# Output of a DFT surrogate for real and hypothetical materials

| Compound | Symmetry | System | Method | Result |
|---|---|---|---|---|
| amorphous Ge36S6Si6Sb52 | - | - | an ML model of a learned potential | density 5.3 g/cm³ |
| Ta5Pd | Cmmm | (010) surface | ML-DFT-r2SCAN | work function 4.5 eV |